Surrogate-model predictions

formula	theory	remark	W_sep [J m⁻²]
film of ZrH2 (101) on InVO4 (011)	estimated r2SCAN+rVV10	this method failed a lab check: work of separation	2.01
film of RbLaSe2 (0001) on SrCl2 (111)	estimated r2SCAN+rVV10	-	0.16
Rh (001)/NiSi (011) (MnP structure) stack	estimated r2SCAN+rVV10	this method has passed no lab check, and failed one on pairs that react	4.71
film of ScNi2 (100) on TiS3 (001)	estimated r2SCAN+rVV10	this method failed a lab check: work of separation	3.7
P63/mmc PdTe(10-11) on Pnma MoGe2(001)	estimated r2SCAN+rVV10	-	2.17
film of HfW2 (110) on YScO3 (100)	estimated r2SCAN+rVV10	this method failed a lab check: work of separation	2.48
F-43m InAs(100) on F-43m ScPtSb(100)	estimated r2SCAN+rVV10	-	1.94
film of HfMo2 (110) on Dy (10-10)	estimated r2SCAN+rVV10	-	3.57